Surrogate-model predictions

When interstitial Cl next to interstitial H in 4H-SiC is calculated with estimated HSE06, the binding energy (positive if they attract) (Fermi level at the valence band's top) is 0.27 eV.

We ran estimated HSE06 on Be on Zr's site next to Cd on Hf's site in HfZrO4 (Pc) (an ordered alloy) and found that its neutral-state association energy is 1.55 eV.

We ran surrogate HSE06 on substitutional C on the O site with substitutional F on the O site as its nearest neighbour in rutile SnO2 (P42/mnm) (remark: shallow levels aren't counted) and found that its ε(+3/0) measured down from the conduction band edge is 0.68 eV.

When the Si_O-Sr_Zr pair in monoclinic ZrO2 (P21/c) is calculated with ML-predicted HSE06, the binding energy (positive if they attract) (Si_O(+6) + Sr_Zr(-2) → Si_O–Sr_Zr(+4)) is 3.03 eV.

We ran ML-predicted HSE06 on the nearest-neighbour pair of Zr substituting for Hf and interstitial Cr in monoclinic HfO2 and found that its binding energy at E_F = mid-gap is 0.06 eV.

When interstitial Fe beside Te on the C site in C (Fd-3m) is calculated with ML-estimated HSE06, the pair binding energy for a Fermi level at the conduction band's bottom is 2.42 eV.

When substitutional Be on the Zn site adjacent to Sn at a site normally held by Ga in InGaZnO4 (P2/m) (an ordered alloy) is calculated with estimated HSE06, the binding energy at E_F = the valence band's top is -0.2 eV.

We ran estimated HSE06 on Ag on Al's site next to As on N's site in w-AlN and found that its binding energy (positive if they attract) (Fermi level at the conduction band's bottom) is 0.33 eV.